{"formula": "monoclinic Ca1 Ge4 Rh3 Si3 Sr1", "sg": "Cm", "xc": "ML-r²SCAN", "E_form [eV/atom]": -0.58}
{"formula": "rhombohedral O6 Ru1 Sc6 Sr1", "sg": "R-3c", "xc": "ML-r²SCAN", "E_form [eV/atom]": -2.87}